Machine-learning estimates, not calculations

Crystal & Theory & W_sep [J m⁻²] \\
\hline
P-62m TaN (11-20) with a Fd-3m YRh2 (110) overlayer & ML-estimated r2SCAN+rVV10 & 2.97 \\
Fm-3m LaMg3 (111) with a P6_3/mcm Ta5N6 (0001) overlayer & ML-estimated r2SCAN+rVV10 & 3.49 \\